Crystal & Symmetry & Case & Functional & Result \\
\hline
Li3InO3 & P-31c & - & ML-HSE06 hybrid DFT & predicted band gap 4.64 eV \\
LaMnFeS$_{4}$ & Imma & - & ML-r2SCAN meta-GGA & shear modulus 19.3 GPa \\
Y$_{2}$Al$_{2}$Zn$_{3}$Cu$_{5}$ & P$\bar{6}$ & - & ML-r2SCAN meta-GGA & shear modulus 42.6 GPa \\
Se$_{7}$H$_{6}$Pb$_{4}$O$_{4}$ & P$\bar{1}$ & - & ML-r2SCAN+rVV10 & hole mass 1.07 m_e \\
MgBePtS4 & Pnma & (100) surface & ML-r2SCAN meta-GGA & surface energy 0.63 J/m2 \\
PbMo2O8 & I-4 & - & ML-r2SCAN+U & shear modulus 27.1 GPa \\
MgCdSn$_{2}$P$_{4}$ & I$\bar{4}$ & - & ML-r2SCAN+rVV10 & predicted band gap 1.30 eV \\
BaYVO$_{4}$ & I4mm & - & ML-r2SCAN+U and HSE06 & static dielectric constant 25.2 \\